Estimated by a model fitted to DFT

wurtzite AlN [P63mc], one P atom in place of a host Al atom and H at an interstitial site side by side by surrogate HSE06 (remark: shallow levels aren't counted) -> ε(-1/-3) referenced to the valence band edge 5.4 eV
ZnTe [F-43m], Ta on interstitial sites in charge state +4, zinc-blende by estimated r2SCAN -> activation energy for migration 1.65 eV
β-Ga2O3, Ag on interstitial sites [+2] by ML-estimated r2SCAN -> migration energy 0.29 eV
bulk 2H-MoS2, Cl_i defect and the Si_Mo substitutional defect on neighbouring sites by ML-predicted HSE06 -> binding energy (attraction positive) for Si_Mo(-1) + Cl_i(+1) → Si_Mo–Cl_i(0) 1.31 eV
HfZrO4 [Pc], 1NN complex of interstitial O with a single Fe atom replacing Zr, an ordered alloy by surrogate HSE06 (remark: shallow levels aren't counted) -> energy of the +2/+1 transition below the conduction band bottom 4.64 eV
YF3, Fe interstitial carrying total charge +1, orthorhombic by ML-r2SCAN -> migration barrier 0.97 eV
quartz-type GeO2, S substituting for O next to S occupying one O site by estimated HSE06 -> binding energy for S_O(0) + S_O(+1) → S_O–S_O(+1) 0.87 eV
wurtzite GaN [P63mc], first-neighbour pair formed by Ag occupying one Ga site and Fe occupying one Ga site by ML-HSE06 (remark: shallow levels aren't counted) -> -1/-2 level relative to the VBM 1.8 eV
Si2N2O [Cmc21], Ge occupying one Si site directly beside an interstitial H atom by surrogate HSE06 (remark: shallow levels aren't counted) -> transition level for -1/-3 relative to the VBM 6.23 eV
cubic Y2O3 [Ia-3], single C atom replacing O and interstitial O on neighbouring sites by ML-HSE06 -> binding energy of the pair in charge state -1 2.04 eV
quartz (SiO2) [P3221], S-on-O substitution and a single Hf atom replacing Si on neighbouring sites by surrogate HSE06 -> binding energy (positive if they attract) (Fermi level at the conduction band's bottom) 1.11 eV
cubic Sc$_2$O$_3$, complex of As on the O site and a vanadium interstitial by surrogate HSE (remark: shallow levels aren't counted) -> transition level above valence band (+6/+4) 1.37 eV
Ti [P63/mmc], N_Ti–V_Ti complex, hcp by surrogate r2SCAN -> rate-limiting migration barrier 1.54 eV
diamond cubic Si [Fd-3m], vanadium (V, which isn't a vacancy) on Si's site next to interstitial Fe by ML-estimated HSE06 -> E_b for (vanadium_Si–Fe_i) (q = 0) from vanadium_Si (q = 0) + Fe_i (q = 0) (energy cost of separating the pair) 0.78 eV
monoclinic HfO2 [P21/c], W on the Hf sublattice immediately neighbouring Cu on the Hf sublattice by estimated HSE06 -> pair binding energy (Cu_Hf(-3) + W_Hf(-1) → Cu_Hf–W_Hf(-4)) -0.37 eV
InGaZnO4 [P2/m], 1NN complex of the Li-on-In substitution with B substituting for Ga, an ordered alloy by ML-predicted HSE06 (remark: shallow levels aren't counted) -> transition level above valence band (-1/-2) 1.26 eV
TiO2, Fe interstitial carrying total charge +1, rutile by estimated r2SCAN -> migration barrier 0.74 eV
rock-salt MgO, F on the O sublattice adjacent to the C-on-O substitution by ML-HSE06 (remark: shallow levels aren't counted) -> ε(+7/+5) above the valence band maximum 0.5 eV
4H-SiC, Be on Si's site next to interstitial K by surrogate HSE06 -> energy lowering upon pairing, Be_Si(-2) + K_i(+1) → Be_Si–K_i(-1) 1.7 eV
β-Si3N4, vacancy on the N sublattice directly beside the N vacancy by ML-HSE06 -> binding energy (positive if they attract) (v_N(0) + v_N(0) → v_N–v_N(0)) 1.67 eV
zinc-blende ZnS, substitutional Ca on the Zn site adjacent to the H_i defect by ML-estimated HSE06 -> equilibrium binding energy at the conduction band's bottom 0.31 eV
rhombohedral LaAlO3 [R-3c], Sr-on-La substitution and Zr substituting for Al side by side by ML-HSE06 (remark: shallow levels aren't counted) -> energy of the +1/0 transition above the valence band top 0.09 eV
Al2O3, +2 state of Ru_i, θ-phase by ML-estimated r2SCAN -> migration energy 1.4 eV
wurtzite ZnO [P63mc], Sc on the Zn sublattice and F at an interstitial site on neighbouring sites by ML-estimated HSE06 -> pair binding energy (Sc_Zn(+1) + F_i(-1) → Sc_Zn–F_i(0)) 0.91 eV